# Approximate values from a learned model for materials that may not exist (not first-principles results)

ML-r²SCAN+rVV10 run on BaAuSe in P-6m2 finished: E-modulus = 61 GPa